Estimates, from a fitted model

# ML-estimated atomic volume [Å³]; ML-estimated modulus of compression [GPa]; ML-estimated enthalpy of formation ΔH_f [eV/at.]
TlSeCl [P2$_1$/c, No. 14] 28.9 22.0 -0.60
Li$_4$Tm$_3$Ge$_4$ 18.38 67 -0.71
Te(Sb$_3$Os)$_4$ 23.7 105 -0.16
Co2AsH7PbN9 10.78 37.2 0.08
H4C6O2IBr 14.15 10.4 -0.18
Lu$_3$Si$_3$O$_{10}$F 12.28 162 -3.60
KCoPO$_4$F 13.26 58 -2.32
Cs$_4$TlPCl$_{12}$ 31.3 10.9 -1.58
Ag$_2$MoSO$_6$ 13.79 44.8 -1.27
FeH$_5$BPO$_4$I 12.29 28.2 -1.22
Cs$_2$Mo$_4$C$_6$FO [Cmc2$_1$, No. 36] 16.77 71 -0.44
Bi$_4$SbHRuO$_{10}$ 13.87 75 -1.30
Dy2Se3O12 14.71 58 -1.80
GdH$_5$Se$_2$O$_8$ 11.51 37.6 -1.48
Nd$_4$Tm$_2$O$_9$ 15.76 141 -3.79
Sr$_3$Fe$_4$Si$_3$SO$_{12}$ 13.89 97 -2.62